Values estimated by a neural network for known or invented materials (not calculations):

- Sc6Sb5Te (Pbcm, No. 57), (110) surface plane: ML-DFT (r2SCAN) surface energy 0.9 J/m^2